Estimated by a model fitted to DFT

Q: What does ML-predicted HSE06 give for migration of interstitial Hf in CaF2 [Fm-3m] (fluorite-type, charge +2)?
A: The migration barrier is 2.06 eV.

Q: What does ML-HSE06 give for a nearest-neighbor pair of Y in place of one Al atom and Sc at an Al site in wurtzite AlN [P63mc] (remark: shallow levels aren't counted)?
A: The depth of the 0/-1 level below the CBM is 0.12 eV.

Task: estimate the surrogate HSE06 result for the nearest-neighbour pair of one H atom in an interstitial position and an interstitial Co atom in diamond cubic Si [Fd-3m] (remark: shallow levels aren't counted).
Answer: +2/0 charge-state transition energy above the VBM 0.06 eV

Task: estimate the estimated r2SCAN result for W_Ti–V_Ti pair in rock-salt TiC.
Answer: energy barrier for diffusion (excluding formation) 5.5 eV

Task: estimate the estimated HSE06 result for Hf on Zn's site next to a vacancy of Zn in wurtzite ZnO.
Answer: reaction energy gain for Hf_Zn(+2) + v_Zn(-2) → Hf_Zn–v_Zn(0) 2.23 eV

Task: estimate the ML-predicted HSE06 result for interstitial Co beside a C_i interstitial in monoclinic HfO2 (remark: shallow levels aren't counted).
Answer: ε(-1/-2) above the valence band maximum 4.72 eV

Q: What does surrogate HSE06 give for Cl on O's site next to interstitial Li in monoclinic ZrO2 (remark: shallow levels aren't counted)?
A: The 0/-1 thermodynamic level (from VBM) is 5.12 eV.

Q: What does estimated HSE06 give for the Ga_Mo-N_S pair in 2H-MoS2 [P63/mmc]?
A: The stabilization energy of the pair in Ga_Mo(-1) + N_S(0) → Ga_Mo–N_S(-1) is 0.21 eV.

Q: What does ML-predicted HSE06 give for the Hf_Al-Sc_Al pair in θ-Al2O3 [C2/m] (remark: shallow levels aren't counted)?
A: The distance of the +1/0 level below the conduction band is 1.18 eV.

Task: estimate the ML-predicted r2SCAN result for C-site La with an adjacent C vacancy [+1] in 3C-SiC.
Answer: activation energy for migration 6.31 eV

Q: What does surrogate HSE06 give for a copper interstitial beside an oxygen vacancy in α-quartz SiO2?
A: The binding energy (positive if they attract) (v_O(0) + Cu_i(+1) → v_O–Cu_i(+1)) is 0.85 eV.

Task: estimate the ML-estimated HSE06 result for Li on In's site next to Mg on In's site in zinc-blende InP (remark: shallow levels aren't counted).
Answer: position of the 0/-1 level above the VBM 0.16 eV

Task: estimate the ML-predicted HSE06 result for interstitial C next to interstitial Cl in hexagonal La2O3 (remark: shallow levels aren't counted).
Answer: +1/-1 ionization level above the VBM 3.2 eV

Q: What does ML-estimated HSE06 give for the nearest-neighbour pair of Ge on the Ga sublattice and Ca occupying one Ga site in wurtzite GaN?
A: The binding energy evaluated at the valence band's top is 0.23 eV.

Task: estimate the ML-HSE06 result for Ca on Si's site next to Ti on Si's site in β-Si3N4.
Answer: complex binding energy for total charge +1 0.48 eV

Task: estimate the ML-estimated HSE06 result for Si on O's site next to a vacancy of O in cassiterite (SnO2) (remark: shallow levels aren't counted).
Answer: transition level above valence band (+2/+1) 1.76 eV

Q: What does estimated HSE06 give for Te in place of one C atom beside Ge in place of one C atom in diamond (remark: shallow levels aren't counted)?
A: The transition level above valence band (+1/0) is 3.18 eV.

Q: What does ML-r2SCAN give for Co on the Pt site paired with a Pt vacancy in fcc Pt?
A: The migration barrier is 1.27 eV.

Task: estimate the ML-HSE06 result for a complex of Zn in place of one Ge atom and a V_Ge vacancy in germanium.
Answer: fixed-charge binding energy (q = -3) 0.52 eV

Task: estimate the ML-HSE06 result for the Sn_Hf-W_Si pair in HfSiO4 [I41/amd].
Answer: binding energy with pair and constituents neutral 0.32 eV

Q: What does ML-predicted HSE06 give for As on Zn's site next to Ti on Zn's site in zinc-blende ZnS?
A: The charge-neutral pair binding energy is 0.66 eV.

Task: estimate the ML-estimated HSE06 result for the Zn_B-Zn_B pair in cubic BN.
Answer: binding energy (attraction positive) for Zn_B(0) + Zn_B(0) → Zn_B–Zn_B(0) 0.48 eV

Task: estimate the ML-estimated HSE06 result for I replacing an O atom paired with Li at an In site in bixbyite In2O3.
Answer: binding energy of the complex formed via I_O(+1) + Li_In(0) → I_O–Li_In(+1) 3.15 eV

Task: estimate the estimated HSE06 result for Fe on Y's site next to interstitial H in cubic Y2O3 [Ia-3].
Answer: binding energy (positive if they attract) (between neutral defects) 3 eV

Q: What does surrogate HSE06 give for Si on Ga's site next to interstitial Li in zinc-blende GaAs [F-43m] (remark: shallow levels aren't counted)?
A: The location of ε(+2/0) above the valence band edge is 1.22 eV.

Task: estimate the ML-predicted HSE06 result for Y at a Ti site beside Cl on the O site in rutile (TiO2).
Answer: complex binding energy, Cl_O(+3) + Y_Ti(-1) → Cl_O–Y_Ti(+2) 0.19 eV

Q: What does ML-estimated r2SCAN give for C_O–V_O pair in charge state +2 in Ga2O3 (β-phase)?
A: The migration energy is 2.36 eV.

Q: What does surrogate HSE06 give for lithium replacing a gallium atom next to yttrium substituting for gallium in zinc-blende GaSb?
A: The binding energy of the -1 complex is 0.17 eV.

Task: estimate the ML-HSE06 result for a single Fe atom replacing Sc paired with an interstitial Ni atom at nearest-neighbour distance in cubic Sc2O3 [Ia-3].
Answer: fixed-charge binding energy (q = -3) 0.9 eV

Q: What does ML-predicted HSE06 give for a hydrogen atom at an interstitial site beside magnesium in place of one beryllium atom in wurtzite BeO (remark: shallow levels aren't counted)?
A: The transition level above valence band (-1/-3) is 9.42 eV.

Task: estimate the estimated HSE06 result for P on W's site next to Ti on W's site in 2H-WSe2 [P63/mmc] (remark: shallow levels aren't counted).
Answer: 0/-1 level, VBM-referenced 0.2 eV

Q: What does ML-estimated HSE06 give for a K interstitial beside N in place of one O atom in zircon (ZrSiO4) (remark: shallow levels aren't counted)?
A: The transition level for 0/-2 relative to the VBM is 6.17 eV.